# Values estimated by a neural network for real and hypothetical materials

Within ML-HSE06, F4Lu3NdO8 (space group #41) (remark: 4f levels left out) is found to have a predicted band gap of 5.4 eV.